dysprosium cobaltite (R-3c, no. 167); ML-DFT-r2SCAN; static dielectric constant: 21.2
Sr3CrO6 (Cmc21); ML-DFT-r2SCAN; static dielectric constant: 10.6
C2CdGeS4 (Pmn21); ML-r2SCANh; static dielectric constant: 9.9
LiLuSi₂O₆ (C2/c, no. 15); ML-DFT-r2SCAN; static dielectric constant: 7.9
Mg₄GaCu₂SiS₈ (P-1, no. 2); ML-r2SCAN+rVV10; static dielectric constant: 8.9
CsHoS₂ (P6₃/mmc, no. 194); ML-r2SCAN and r2SCAN+rVV10; static dielectric constant: 11.3
Cr2Cd5TeAt2Se6 (C2/m); ML-r2SCAN and r2SCAN+rVV10; static dielectric constant: 14.0
InAlWO₆ (P321, no. 150); ML-DFT-r2SCAN; static dielectric constant: 20.2
Na2WS4 (Pnma); ML-r2SCAN and r2SCAN+rVV10; static dielectric constant: 6.53
Li₂N₂O₅F₂ (C2/c, no. 15); ML-r2SCAN and r2SCAN+rVV10; static dielectric constant: 4.68
Zn₂InTaO₆ (P2₁/c, no. 14); ML-r2SCANh; static dielectric constant: 33.2
Lu₂PoSe₆ (P2/m, no. 10); ML-r2SCAN and r2SCAN+rVV10; static dielectric constant: 21.8